Output of a DFT surrogate for materials that may not exist (not simulated directly).

[ML-DFT-HSE06] orthorhombic Ba2VS4 (Pnma): predicted band gap = 1.45 eV
[ML-r²SCANh] Sr2Gd2O5 (Ima2): static permittivity = 15.9
[ML-r²SCAN with hybrid band edges] amorphous Bi0.6Zn0.4O1.3 on GaN (remark: a learned potential made the glass; this method failed a lab check): electron barrier = 0.17 eV
[ML-r²SCAN+rVV10] amorphous Ni63Hf25Ge12 oxide (remark: a learned potential made the glass): density = 6.92 g/cm³